Machine-learning estimates, not calculations

ML-predicted r2SCAN+rVV10 gives hafnium (0001) on calcium oxide (110) (remark: this method failed a lab check: a work of adhesion's change between two substrates) a work of separation of 2.14 J/m².